# Machine-learning estimates for materials that may not exist

K5CoO2Te [P4/mmm] was studied in ML-r²SCAN+rVV10, where its formation enthalpy equals -1.2 eV per atom. Cs4BaN6O18 [R3c] was studied in ML-DFT (r2SCAN), where its electron effective mass equals 8 m0. Within ML-r²SCAN+rVV10, a two-layer Mn(OH)2 slab (remark: this method failed a lab check) is found to have a work of separation W_sep of 0.57 J/m^2. a-HfSiO4 with a Sb3Pt overlayer was studied in ML-DFT (r2SCAN) (remark: a learned potential made the glass), where its W_sep (unrelaxed) equals 0.2 J/m^2. Within an ML model of a dielectric-dependent hybrid + spin-orbit coupling, the interface of BaTiO3 with PbTi0.75Zr0.25O3 on LaInO3(001) (remark: this method failed a lab check) is found to have a valence-band offset (BaTiO3 minus PbZr0.25Ti0.75O3) of -0.5 eV. tetragonal GdAgSe2 [I4_1md, #109] was studied in ML-r²SCAN+rVV10, where its hole effective mass m_h* equals 0.5 m0. Within ML-DFT (r2SCAN), the (110) surface plane of cubic V6IrAu [Pm-3, #200] is found to have a work function of 4.1 eV. rhombohedral Ba3Sr3Y4Pb14 [R3m, #160] was studied in ML-DFT (r2SCAN), where its shear modulus of elasticity equals 22 GPa. Within an ML model of a dielectric-dependent hybrid + spin-orbit coupling, the interface of LaGaO3 with Pb0.5Sr0.5TiO3 on SrTiO3(001) (remark: this method failed a lab check) is found to have a conduction-band offset (Sr0.5Pb0.5TiO3 minus LaGaO3) of -2.1 eV. Within ML-r²SCAN with hybrid band edges, amorphous B0.8Hf0.2O1.37N0.15 on monolayer MoTe2 (remark: a learned potential made the glass; this method failed a lab check) is found to have a conduction band offset (B0.8Hf0.2O1.37N0.15 relative to MoTe2) of 2.3 eV. Within ML-DFT (r2SCAN), the (11-20) surface plane of hexagonal Ni2Sn3O8 [P6_3mc, #186] (from the bulk band edges) is found to have an ionization potential of 6.5 eV. Within ML-DFT (r2SCAN), the (11-20) surface plane of rhombohedral Li3SbSe3 [R3c, #161] is found to have an ionization potential of 5.4 eV. Co on amorphous SiO2 was studied in ML-DFT (r2SCAN) (remark: a learned potential made the glass), where its W_sep (unrelaxed) equals 1.0 J/m^2. Within ML-r²SCAN+rVV10, the (113) surface plane of orthorhombic Cu3Au13 [Amm2, #38] is found to have a work function of 5.2 eV. P42/mnm GeO2(100) on I4/mmm CaO2(001), fit 2 was studied in ML-r²SCAN+rVV10 (remark: this method failed a lab check), where its W_sep equals 0.4 J/m^2. Pd2AgRu4 [Fd-3m] was studied in ML-DFT (r2SCAN), where its formation enthalpy equals 0.2 eV per atom. Within ML-r²SCAN+rVV10 with HSE06 band edges, cubic GaP(110) on top of tetragonal Bi2O2Te(101) is found to have a valence-band offset (GaP minus Bi2O2Te) of -0.5 eV. Within ML-r²SCAN+rVV10, PbGaF7 [Imma] is found to have an electron effective mass of 0.7 m0. Within ML-DFT (r2SCAN), orthorhombic CdGaSbS [Pmn2_1, #31] is found to have a hole effective mass m_h* of 0.32 m0. Within ML-DFT (r2SCAN), orthorhombic Ca4Co3SiNi4Ge8 [Pmc2_1, #26] is found to have an estimated bandgap of 0.0 eV. Within ML-hybrid DFT (HSE06), the H interstitial (H_i) in monoclinic BaWTeO5F2 [P2_1/c, #14] (remark: further charges may be stable) is found to have a (+1/0) level relative to the valence band maximum of 3.3 eV. Within ML-DFT (r2SCAN), orthorhombic Nb4RhC2 [Cmcm, #63] is found to have a formation enthalpy of -0.6 eV per atom. amorphous In50Si29Zn16Ga5 oxide was studied in ML-DFT (r2SCAN) (remark: a learned potential made the glass), where its zero-frequency dielectric constant equals 11. cubic V6FeAl [Pm-3, #200] was studied in ML-DFT (r2SCAN), where its Drude plasma energy ħΩ_p equals 2.8 eV.